| crystal | space group | case | theory | surface energy per unit area [J m⁻²] |
|---|---|---|---|---|
| FePd7(116) slab | I4/mmm, tetragonal | - | ML-DFT (r2SCAN) | 1.69 |
| Mg5RhIr2(041) slab | Pbam, orthorhombic | - | ML-DFT (r2SCAN) | 1.33 |
| Si6C2O3N | C2/m | (131) surface | ML-DFT (r2SCAN) | 1.81 |
| BaSrThSe4 | P-42m | (001) surface | ML-r2SCAN+rVV10 | 0.60 |
| Co4Ge(121) slab | I4/m, tetragonal | - | ML-DFT (r2SCAN) | 1.72 |
| Nb3B2(201) slab | P4/mbm, tetragonal | - | ML-DFT (PBEsol) | 3.24 |
| Sr4Au2N(110) slab | I4/mmm, tetragonal | - | ML-DFT (r2SCAN) | 0.47 |
| Ti2NbO2N3(110) slab | Cmcm, orthorhombic | - | ML-DFT (r2SCAN) | 0.98 |